ML estimates for materials that may not exist (not simulated directly):

Co₉Ge₂Te₃O₂₆ (#8) | ML-r2SCAN+U | formation energy: -1.24 eV per atom